Machine-learning estimates (not simulated directly).

Within ML-r2SCAN meta-GGA, CaPtF$_6$ [R-3, #148] is found to have a static dielectric constant κ of 4.69.